{"formula": "monoclinic HfAs2O7", "sg": "#14", "xc": "ML-HSE06 with spin-orbit coupling where it matters, over all directions", "CBM effective mass [m₀]": 0.62}
{"formula": "I41md NbP(001) on I-42d CuGaTe2(110)", "xc": "ML-r2SCAN+rVV10 with HSE06 band edges", "remark": "this method failed a lab check", "φ_Bn [eV]": 0.82}
{"formula": "rhombohedral Ti3La4O12", "sg": "#148", "xc": "ML-r2SCAN", "direction-averaged coefficient of linear thermal expansion (CLTE) at 300 K [ppm/°C]": 10.4}
{"formula": "tetragonal GaNi4Fe3", "sg": "#139", "case": "neutral Ni-site vacancy, Ni-rich", "xc": "ML-r2SCAN", "formation energy E_f [eV]": 1.55}
{"formula": "tetragonal Al3In3Ga2Ge5Bi2O25", "sg": "#83", "xc": "ML-r2SCANh", "electronic dielectric constant": 3.89}
{"formula": "monoclinic SnCa4Te5", "sg": "#12", "xc": "ML-HSE06 with spin-orbit coupling", "estimated band gap E_g [eV]": 1.89}
{"formula": "orthorhombic Ni7Be2ThCa21", "sg": "#25", "xc": "ML-r2SCAN+rVV10", "formation energy [eV/atom]": 0.01}
{"formula": "amorphous Ta62Zr24Pt14 oxide", "xc": "ML-r2SCAN", "remark": "a learned potential made the glass", "low-frequency dielectric constant": 19.2}
{"formula": "monolayer SnO on Re(10-10)", "xc": "ML-r2SCAN+rVV10", "work of separation without relaxation [J m⁻²]": 1.93}
{"formula": "Ba7Ta6O21", "sg": "P63/mmc", "case": "O vacancy, in the growth that favours it most", "xc": "ML-r2SCAN with HSE06 band edges", "remark": "further charges may be stable", "formation energy with the Fermi level at midgap [eV]": 1.17}
{"formula": "orthorhombic Ta3Rb2S6", "sg": "#36", "xc": "ML-r2SCAN", "estimated band gap E_g [eV]": 0.00}
{"formula": "rhombohedral Sb2Te3", "sg": "#166", "xc": "ML-r2SCAN+D4", "estimated band gap E_g [eV]": 0.31}
{"formula": "crystalline Cu3Ru on amorphous ZrO2 with 4.5 O/nm² between them", "xc": "ML-r2SCAN", "remark": "a learned potential made the glass; this method failed a lab check", "effective work function [eV]": 5.22}
{"formula": "monoclinic MoSrO4", "sg": "#14", "case": "N on the O site", "xc": "ML-r2SCAN with HSE06 band edges", "remark": "further charges may be stable", "ε(+1/0) − E_v [eV]": 2.33}
{"formula": "triclinic MgIn2B2O6", "sg": "#2", "case": "(011) face", "xc": "ML-r2SCAN", "ionization potential [eV]": 6.08}
{"formula": "SrPtIr2O6", "sg": "Cmmm", "xc": "ML-r2SCAN", "intraband plasma frequency [eV]": 2.33}